Estimates for ideal, clean interfaces

Compound; Functional; Remark; Work of separation [J/m²]
Fm-3m YSe(100) on F-43m GaAs(100); ML-predicted r2SCAN+rVV10; this method failed a lab check: work of separation; 1.12
Cmcm TaB(010) on C2/m HgCdO2(100); ML-predicted r2SCAN+rVV10; this method failed a lab check: work of separation; 3.76
Cu2CdGeSe4(001)/PtS(101) interface; ML-predicted r2SCAN+rVV10; -; 0.5
TiW(110) [bcc (110)]/Nb(110) interface; ML-predicted r2SCAN+rVV10; -; 5.4
YGa2(0001)/Zr3O(0001) interface; ML-predicted r2SCAN+rVV10; -; 3.2
BaSnO3(100)/MgGeP2(001) interface; ML-predicted r2SCAN+rVV10; -; 1.77
Pm-3m RuAl(100) on Im-3m K(100); ML-predicted r2SCAN+rVV10; -; 1.43
NiSb(10-10)/TiRe(100) interface; ML-predicted r2SCAN+rVV10; -; 3.17
RuAl(110)/Na(110) interface; ML-predicted r2SCAN+rVV10; -; 1.45
Zn(0001) on SiO2(111) (α-cristobalite structure); ML-predicted r2SCAN+rVV10; this method failed a lab check: a work of adhesion's change between two substrates; 0.35
LaMg2(111)/Ti3InN(111) interface; ML-predicted r2SCAN+rVV10; -; 2.49
V3Sn(110)/Co2Si(100) interface; ML-predicted r2SCAN+rVV10; -; 6.21
Cmcm NiB(010) on Fm-3m Co2MnSn(110); ML-predicted r2SCAN+rVV10; -; 3.24
Pt3Ge(101)/tetragonal MoO2(100) interface; ML-predicted r2SCAN+rVV10; -; 1.36
P6/mmm TiB2(0001) on P-4m2 InGaSb2(100) [zincblende (110)]; ML-predicted r2SCAN+rVV10; this method failed a lab check: work of separation; 2.83
Ta2Si(101)/TbHg(100) interface; ML-predicted r2SCAN+rVV10; -; 2.99
BaNb4O6(001)/Ta2Se(001) interface; ML-predicted r2SCAN+rVV10; -; 0.73
Co2MnAl(100)/Cu2WS4(001) interface; ML-predicted r2SCAN+rVV10; this method failed a lab check: work of separation; 1.47
TlBiS2(10-14)/cubic GeTe(110) interface; ML-predicted r2SCAN+rVV10; -; 0.49
Rh(110)/BAs(110) interface; ML-predicted r2SCAN+rVV10; this method failed a lab check: work of separation; 3.9
FeAl6(001)/CsS(011) interface; ML-predicted r2SCAN+rVV10; this method failed a lab check: work of separation; 0.92
Cmcm TaB(010) on Fm-3m YH2(111); ML-predicted r2SCAN+rVV10; -; 3.2
Ta5N6(0001)/hexagonal CdSe(0001)A interface; ML-predicted r2SCAN+rVV10; this method failed a lab check: work of separation; 2.09
Tm2O2S(0001)/Li2ZrF6(10-11) interface; ML-predicted r2SCAN+rVV10; -; 0.68
R-3m Ti5Al2C3(0001) on Pm-3m TiRe(100); ML-predicted r2SCAN+rVV10; -; 5.11
Cmcm CrB(010) on R3m BaTiO3(11-20); ML-predicted r2SCAN+rVV10; this method failed a lab check: work of separation; 1.48
Pd3Te2(110)/Ge(111) interface; ML-predicted r2SCAN+rVV10; this method failed a lab check: work of separation; 1.8
MgAg(100)/Pt3Si(11-1) interface; ML-predicted r2SCAN+rVV10; -; 3.02
R-3 CaPtF6(01-12) on P3121 GeO2(10-10); ML-predicted r2SCAN+rVV10; -; 1.56
Pd7Se4(110)/CaMoO4(101) interface; ML-predicted r2SCAN+rVV10; this method failed a lab check: work of separation; 0.78
C2/m Pt3Si(11-1) on Fm-3m ScSb(100); ML-predicted r2SCAN+rVV10; -; 2.36
Nb3Pt(110)/K2Te(111) interface; ML-predicted r2SCAN+rVV10; this method failed a lab check: work of separation; 0.97